Machine-learning estimates for materials that may not exist

Ge$_{10}$H$_{10}$Cl$_{4}$RuN$_{2}$ in C2/c | ML-r²SCAN+rVV10 | energy separation to the next conduction band of the same spin 0.04 eV
Ba$_{5}$Zr$_{2}$N$_{6}$ in Im$\bar{3}$m | ML-DFT (r2SCAN) | formation energy per atom including spin-orbit coupling -1.10 eV/atom